{"formula": "YMgPO", "sg": "R-3m", "xc": "ML-r2SCAN + spin-orbit coupling", "conduction spin splitting [meV]": 0.0}
{"formula": "BaAgAuGeS4", "sg": "C2", "xc": "ML-r2SCAN + spin-orbit coupling", "conduction spin splitting [meV]": 1.2}
{"formula": "GaLa(PO4)2", "sg": "C2", "xc": "ML-r2SCAN + spin-orbit coupling", "conduction spin splitting [meV]": 8.8}
{"formula": "Zn2P2S7", "sg": "P-1", "xc": "ML-r2SCAN + spin-orbit coupling", "conduction spin splitting [meV]": 0.0}
{"formula": "C2H14N6O6V2Zn", "sg": "Fdd2", "xc": "ML-r2SCAN + spin-orbit coupling", "conduction spin splitting [meV]": 0.0}
{"formula": "Fr2LiGa3F12", "sg": "R-3m", "xc": "ML-r2SCAN + spin-orbit coupling", "conduction spin splitting [meV]": 0.0}
{"formula": "K2CdCl3H", "sg": "Immm", "xc": "ML-r2SCAN + spin-orbit coupling", "conduction spin splitting [meV]": 0.0}
{"formula": "NaSr4La3N6", "sg": "Im-3m", "xc": "ML-r2SCAN + spin-orbit coupling", "conduction spin splitting [meV]": 0.0}
{"formula": "Ca3Ga3P5", "sg": "P-1", "xc": "ML-r2SCAN + spin-orbit coupling", "conduction spin splitting [meV]": 0.0}
{"formula": "C10H11FeO3", "sg": "P21/m", "xc": "ML-r2SCAN + spin-orbit coupling", "conduction spin splitting [meV]": 0.0}
{"formula": "CsInSnCl6", "sg": "P312", "xc": "ML-r2SCAN + spin-orbit coupling", "conduction spin splitting [meV]": 0.9}
{"formula": "Rb4PdAs2S8", "sg": "P-1", "xc": "ML-r2SCAN + spin-orbit coupling", "conduction spin splitting [meV]": 0.0}
{"formula": "Na2ZnSiSe4", "sg": "Fddd", "xc": "ML-r2SCAN + spin-orbit coupling", "conduction spin splitting [meV]": 0.0}
{"formula": "Sr2Ca2GeTe2", "sg": "I4/mcm", "xc": "ML-r2SCAN + spin-orbit coupling", "conduction spin splitting [meV]": 0.0}
{"formula": "C2H6ClNO4S2", "sg": "P21/c", "xc": "ML-r2SCAN + spin-orbit coupling", "conduction spin splitting [meV]": 0.0}
{"formula": "SrPb5Se6", "sg": "C2/m", "xc": "ML-r2SCAN + spin-orbit coupling", "conduction spin splitting [meV]": 0.0}
{"formula": "Ag2HgSeI2", "sg": "Cmc21", "xc": "ML-r2SCAN + spin-orbit coupling", "conduction spin splitting [meV]": 0.0}
{"formula": "Rb2SrO2", "sg": "P-3m1", "xc": "ML-r2SCAN + spin-orbit coupling", "conduction spin splitting [meV]": 0.0}
{"formula": "Bi3Al5O12", "sg": "Ia-3d", "xc": "ML-r2SCAN + spin-orbit coupling", "conduction spin splitting [meV]": 0.0}
{"formula": "P13H12Cl2N2OZn", "sg": "P-1", "xc": "ML-r2SCAN + spin-orbit coupling", "conduction spin splitting [meV]": 0.0}
{"formula": "RbHgRhF6", "sg": "P312", "xc": "ML-r2SCAN + spin-orbit coupling", "conduction spin splitting [meV]": 1.3}
{"formula": "ordered Rb1.5K0.5CO3", "sg": "P-3m1", "xc": "ML-r2SCAN + spin-orbit coupling", "conduction spin splitting [meV]": 0.0}
{"formula": "TlNbO2F2", "sg": "Pc", "xc": "ML-r2SCAN + spin-orbit coupling", "conduction spin splitting [meV]": 9.6}
{"formula": "Pd(BF4)F", "sg": "P4/n", "xc": "ML-r2SCAN + spin-orbit coupling", "conduction spin splitting [meV]": 0.0}